Surrogate-model predictions

{"formula": "3C-SiC", "case": "aluminum-scandium pair (Al(Si)–Sc(C))", "xc": "ML-HSE06", "remark": "shallow levels aren't counted", "charge-state transition level (0/+) referenced to the VBM [eV]": 1.07}
{"formula": "monoclinic HfO2", "sg": "#14", "case": "silicon-lithium pair (Si(Hf)–Li(i))", "xc": "ML-predicted HSE06", "binding energy E_b (Si(Hf)[2-] + Li(i)[+] → (Si(Hf)–Li(i))[-], isolated defects minus complex) [eV]": 1.45}
{"formula": "Si", "case": "diffusion of the Ca(Si)-Vac(Si) complex, q=+2", "xc": "ML-r2SCAN", "migration barrier [eV]": 2.14}